Machine-learning estimates (not calculations).

Sr2RhIr in Amm2 by ML-DFT (PBEsol) -> B0 56 GPa